Machine-learning estimates, not calculations

[ML-estimated r2SCAN+rVV10] VP(10-10)/SrSe(100) interface (remark: this method failed a lab check: work of separation): W_sep = 0.42 J/m2
[ML-estimated r2SCAN+rVV10] β-silicon nitride-type Si3N4(0001) covered by In(101) (remark: this method failed its lab check): W_sep = 0.93 J/m2
[ML-estimated r2SCAN+rVV10] GaS(0001)/BaZrO3(100) interface: W_sep = 0.44 J/m2
[ML-estimated r2SCAN+rVV10] TiSi2(001) [Cmcm]/TiAl(001) interface: W_sep = 4.61 J/m2
[ML-estimated r2SCAN+rVV10] Pm-3m Mg3NF3(100) on Fm-3m KH(100): W_sep = 1.22 J/m2
[ML-estimated r2SCAN+rVV10] LaGaO3(120) covered by Pd(111) (remark: this method failed a lab check: a work of adhesion's change between two substrates): W_sep = 1.47 J/m2
[ML-estimated r2SCAN+rVV10] TaSi2(10-11)/SnO2(100) interface (remark: this method failed a lab check: work of separation): W_sep = 2.43 J/m2
[ML-estimated r2SCAN+rVV10] corundum-type Al2O3(0001) covered by CuAu(101) (remark: this method failed a lab check: a work of adhesion's change between two substrates): W_sep = 1.19 J/m2
[ML-estimated r2SCAN+rVV10] Ta2C(0001)/YOF(0001) interface (remark: this method failed a lab check: work of separation): W_sep = 0.69 J/m2
[ML-estimated r2SCAN+rVV10] ThRh3(110)/SnO2(100) interface (remark: this method failed a lab check: work of separation): W_sep = 2.87 J/m2
[ML-estimated r2SCAN+rVV10] Y3Ge5(010)/Ti5Si3(10-11) interface: W_sep = 2.68 J/m2
[ML-estimated r2SCAN+rVV10] CuGaO2(01-12)/KDyS2(10-14) interface: W_sep = 0.75 J/m2
[ML-estimated r2SCAN+rVV10] MnPd(101)/La2O2Se(0001) interface (remark: this method failed a lab check: work of separation): W_sep = 1.31 J/m2
[ML-estimated r2SCAN+rVV10] Cu3Sn(021)/TiRu(111) interface: W_sep = 3.73 J/m2
[ML-estimated r2SCAN+rVV10] P-6m2 MoC(10-10) on P21/c TlAsS2(001) (remark: this method failed a lab check: work of separation): W_sep = 0.68 J/m2
[ML-estimated r2SCAN+rVV10] NiSi2(110)/Mo2GaC(0001) interface: W_sep = 4.36 J/m2
[ML-estimated r2SCAN+rVV10] ZrC(100)/GaO2H(100) interface (remark: this method failed a lab check: work of separation): W_sep = 0.71 J/m2
[ML-estimated r2SCAN+rVV10] KPrS2(0001)/WSe2(0001) interface: W_sep = 0.25 J/m2
[ML-estimated r2SCAN+rVV10] CaTi2O4(021)/TaC(100) interface: W_sep = 2.56 J/m2
[ML-estimated r2SCAN+rVV10] ScS(100)/Zr3Ge(100) interface: W_sep = 1.68 J/m2
[ML-estimated r2SCAN+rVV10] LiPb(10-11)/Nb3Al2C(100) interface: W_sep = 2.13 J/m2
[ML-estimated r2SCAN+rVV10] Tl(10-11)/CrB4(001) interface: W_sep = 1.6 J/m2
[ML-estimated r2SCAN+rVV10] RbYS2(10-14)/SnS(100) interface: W_sep = 0.44 J/m2
[ML-estimated r2SCAN+rVV10] P4mm BaTiO3(210) on R-3m TlBiS2(10-14): W_sep = 1.13 J/m2